Estimates, from a fitted model

For each compound: ML-estimated bulk modulus K [GPa]; ML-estimated linear coefficient of thermal expansion [10⁻⁶/K]; ML-estimated Young's modulus [GPa]; ML-estimated hardness [HV]
Ba3As1.99Te0.01: 33.6, 17.2, 40.8, 180
AlFe0.43Co1.57 (Fd-3m): 183, 11.4, 228, 618
C$_{2}$MgO$_{6}$Sr: 83, 15.6, 102, 380
lutetium palladium sulfide (LuPdS$_{3}$): 75, 10.0, 74, 350
cobalt hydride (CoH): 196, 14.0, 250, 584
Al4In2Se9 (Pbam): 33.5, 9.6, 45.0, 270
chromium mercury molybdenum oxide (Cr$_{4}$HgMo$_{9}$O$_{26}$): 187, 6.1, 212, 1000
C$_{4}$Ga$_{4}$Si: 155, 8.3, 240, 1000
monoclinic gallium telluride (Ga$_{5}$Te$_{6}$) (C2/m, no. 12): 28.5, 14.2, 38.3, 90
niobium vanadium carbide (Nb$_{0.95}$V$_{0.05}$C$_{0.964}$): 298, 7.6, 473, 2700
LiO$_{6}$SeSi$_{2}$: 59, 13.4, 93, 690
niobium thallium carbide (Nb$_{2}$TlC): 169, 8.5, 212, 380
Ga1.8Cr0.2O3: 191, 7.0, 214, 1200
Mg$_{2.4}$Ba$_{0.6}$Sb$_{0.995}$Bi$_{0.995}$Te$_{0.01}$: 37.2, 15.5, 51, 160
calcium yttrium titanium oxide (Ca$_{3}$Y$_{6}$Ti$_{2}$O$_{16}$): 144, 10.6, 202, 900
cubic palladium antimonide (Pd$_{0.92}$Sb$_{0.08}$) (Fm$\bar{3}$m, no. 225): 178, 13.0, 121, 160
Fe$_{0.81}$Co$_{0.19}$Sb$_{2}$O$_{4}$: 50, 9.8, 54, 280
monoclinic As$_{2}$Fe$_{2}$O$_{7}$ (P2$_{1}$/c, no. 14): 87, 8.7, 102, 470
Nb$_{0.46}$Ta$_{0.54}$BO$_{4}$: 278, 4.0, 389, 2100
iron vanadium oxide (Fe$_{4}$V$_{2}$O$_{9}$): 149, 10.9, 142, 704
tetragonal aluminum gallium cadmium selenide (Al$_{0.05}$Ga$_{1.95}$CdSe$_{4}$) (I$\bar{4}$, no. 82): 42.5, 8.9, 55, 250
FeSn0.1Ge0.9O3: 131, 7.8, 135, 756
intermetallic Dy$_{2}$InV$_{2}$: 80, 10.4, 99, 310
CdCl: 23.1, 39.7, 25.6, 49